| Compound | Functional | Remark | Ec − EF at the interface [eV] |
|---|---|---|---|
| InAlAs2(001) with a ScPt3 overlayer | ML-r²SCAN with HSE06 band edges | this method failed a lab check | 0.55 |
| SiGe(001) with an YIn3 overlayer | ML-r²SCAN with HSE06 band edges | this method failed a lab check | 0.34 |